Estimates from a network trained on simulations for materials that may not exist

Task: estimate the ML-r2SCAN meta-GGA result for the C–B antisite pair in C7H16B9N [Cc] (charge: 0).
Answer: ΔE for site exchange of a nearby atom pair 0.34 eV

Q: What does ML-r²SCAN+rVV10 give for amorphous silicon hafnium yttrium sodium oxide (Hf/(Si+Hf+Y+Na) = 0.25, Y/(Si+Hf+Y+Na) = 0.24, Na/(Si+Hf+Y+Na) = 0.21) (remark: a learned potential made the glass)?
A: The ρ is 5.03 g/cm^3.

Q: What does an ML model of a dielectric-dependent hybrid + spin-orbit coupling give for the PbTiO3/LaSc0.75Al0.25O3 heterojunction grown on BaZr0.75Sn0.25O3(001) (remark: this method failed a lab check)?
A: The conduction band offset ΔEc (positive if lower in PbTiO3) is 2.77 eV.

Task: estimate the ML-r²SCAN+rVV10 result for Ir(110) [Fm-3m] covered by BaS(100) [Fm-3m], coincidence cell 4 (remark: this method failed a lab check).
Answer: work of separation (WoS) 1.81 J/m2

Task: estimate the ML-r²SCAN+rVV10 with HSE06 band edges result for 1L α-In2Se3 (octahedral In down)/Pd(111) (remark: this method failed a lab check).
Answer: Schottky barrier Φn -0.20 eV

Task: estimate the ML-r2SCAN meta-GGA result for the Cu–Pt antisite pair in intermetallic Zr4PtCu [P4/mmm] (charge: 0).
Answer: ΔE for site exchange of a nearby atom pair 0.08 eV

Q: What does ML-r2SCAN meta-GGA give for C3H4AgN3 [Pmmn]?
A: The effective mass (holes) is 1.96 mₑ.

Q: What does ML-r2SCAN meta-GGA give for ordered Sc1.5Ga0.5FeN2 [P6_3/mmc]?
A: The E_f is -1.26 eV per atom.

Q: What does ML-r2SCAN meta-GGA give for amorphous SiO2/HfO2 with an oxide layer of 75% Mo and 25% P (remark: a learned potential made the glass; this method failed a lab check; the HfO2 is largely crystalline)?
A: The threshold voltage shift is -0.292 V.

Task: estimate the ML-r²SCAN+rVV10 result for CaAgP(0001) [P-62m] covered by MoSi2(101) [I4/mmm] (remark: this method failed a lab check).
Answer: work of separation (WoS) 1.67 J/m2

Q: What does ML-r²SCAN+rVV10 give for TaN(10-11) [P-6m2] covered by TiO2(100) [P4_2/mnm], coincidence cell 2 (remark: this method failed a lab check)?
A: The work of separation (WoS) is 3.08 J/m2.

Q: What does ML-HSE06 hybrid DFT give for the (110) facet of strontium indium aluminum fluoride SrInAlF6 [Cm] (from the bulk band edges)?
A: The ionization potential (IP) is 6.23 eV.